Machine-learning estimates, not calculations

Formula & Functional & Remark & Interfacial work of separation [J/m2] \\
\hline
W(110) [Im$\bar{3}$m]/AlF$_3$(10$\bar{1}$4) [R$\bar{3}$c] stack & ML-r2SCAN+rVV10 & this method failed a lab check: work of separation & 0.82 \\
La$_{10}$Si$_8$O$_3$(10$\bar{1}$0) [P6/mmm]/ScRh$_3$(111) [Pm$\bar{3}$m] stack & ML-r2SCAN+rVV10 & - & 3.24 \\
TbAs(100) [Fm$\bar{3}$m]/Ba$_2$SnO$_4$(001) [I4/mmm] stack & ML-r2SCAN+rVV10 & this method failed a lab check: work of separation & 1.08 \\
TaIr$_3$(100) [Pm$\bar{3}$m]/YPt$_2$(100) [Fd$\bar{3}$m] stack & ML-r2SCAN+rVV10 & - & 4.72 \\
InTe(100) [Fm$\bar{3}$m]/YNiSb(110) [F$\bar{4}$3m] stack & ML-r2SCAN+rVV10 & this method failed a lab check: work of separation & 1.23 \\
TiC(100) [Fm$\bar{3}$m]/ErNiSb(110) [F$\bar{4}$3m] stack & ML-r2SCAN+rVV10 & this method failed a lab check: work of separation & 1.99 \\
P-421c Pd4Se(110) on Cmc21 Y3GaO6(110) & ML-r2SCAN+rVV10 & this method failed a lab check: work of separation & 1.71 \\
W(100) [Im$\bar{3}$m]/HoRh(100) [Pm$\bar{3}$m] stack & ML-r2SCAN+rVV10 & - & 5 \\
Fd-3m HfW2(110) on Fm-3m NiSi2(110) & ML-r2SCAN+rVV10 & - & 4.33 \\
ThNi$_2$(0001) [P6/mmm]/NiAl(110) [Pm$\bar{3}$m] stack & ML-r2SCAN+rVV10 & - & 3.71 \\
Ti$_2$O$_3$(0001) [R$\bar{3}$c]/Ca$_2$ZnN$_2$(001) [I4/mmm] stack & ML-r2SCAN+rVV10 & this method failed a lab check: work of separation & 2.19 \\
Pm-3m ThRh3(100) on P63/mmc LaSeF(10-10) & ML-r2SCAN+rVV10 & this method failed a lab check: work of separation & 0.9 \\
ScPt(110) [Pm$\bar{3}$m]/Nb$_2$C(100) [Pnma] stack & ML-r2SCAN+rVV10 & - & 2.76 \\
NiAl(110) [Pm$\bar{3}$m]/Bi$_2$Ir$_2$O$_7$(110) [Fd$\bar{3}$m] stack & ML-r2SCAN+rVV10 & - & 2.92 \\
ZrIr$_3$(100) [Pm$\bar{3}$m]/Nb$_5$Se$_4$(110) [I4/m] stack & ML-r2SCAN+rVV10 & - & 2.8 \\
Ir$_2$P(100) [Fm$\bar{3}$m]/YGe$_3$(010) [Cmcm] stack & ML-r2SCAN+rVV10 & - & 5.14 \\
I4/m Nb5Se4(110) on R3m Ga3PO7(11-20) & ML-r2SCAN+rVV10 & this method failed a lab check: work of separation & 1.67 \\
GaAs(111)B [F$\bar{4}$3m]/RbHoS$_2$(0001) [R$\bar{3}$m] stack & ML-r2SCAN+rVV10 & - & 0.57 \\
Cd(0001)/β-silicon nitride-structured Si$_3$N$_4$(0001) & ML-r2SCAN+rVV10 & this method failed its lab check & 0.94 \\
LaRu$_2$(110) [Fd$\bar{3}$m]/HfW$_2$(100) [Fd$\bar{3}$m] stack & ML-r2SCAN+rVV10 & - & 4.78 \\
V$_2$C(110) [Pbcn]/GaGeTe(0001) [R$\bar{3}$m] stack & ML-r2SCAN+rVV10 & this method failed a lab check: work of separation & 2.26 \\
MgB$_2$(10$\bar{1}$1) [P6/mmm]/BaMg$_2$As$_2$(0001) [P$\bar{3}$m1] stack & ML-r2SCAN+rVV10 & this method failed a lab check: work of separation & 0.99 \\
FeB(110) [Pnma]/HgCdO$_2$(010) [C2/m] stack & ML-r2SCAN+rVV10 & this method failed a lab check: work of separation & 2.17 \\
P42/mnm MgF2(110) on P-3m1 La2O3(0001) & ML-r2SCAN+rVV10 & - & 1.14 \\
Fm-3m SnTe(110) on R-3m RbTbS2(10-14) & ML-r2SCAN+rVV10 & - & 0.4 \\
Sn(100)/LaScO$_3$(010) & ML-r2SCAN+rVV10 & this method failed a lab check: a work of adhesion's change between two substrates & 1.12 \\
Ge(111) [Fd$\bar{3}$m]/CdF$_2$(111) [Fm$\bar{3}$m] stack & ML-r2SCAN+rVV10 & - & 0.53 \\
Im-3m Ta(100) on R-3m Sb2Te3(0001) & ML-r2SCAN+rVV10 & this method failed a lab check: work of separation & 2.68 \\
P63/m Nb3S4(10-10) on Pbam Ti9Se2(010) & ML-r2SCAN+rVV10 & - & 1.76 \\
CuZn(110) on B-ended MgB2(10−14) (aluminium diboride structure) & ML-r2SCAN+rVV10 & this method has passed no lab check, and failed one on pairs that react & 2.1 \\
P3121 IrGe4(0001) on F-43m GaN(111)A & ML-r2SCAN+rVV10 & this method failed a lab check: work of separation & 2.86 \\
TaB$_2$(0001) [P6/mmm]/HfB$_{12}$(111) [Fm$\bar{3}$m] stack & ML-r2SCAN+rVV10 & - & 7.81 \\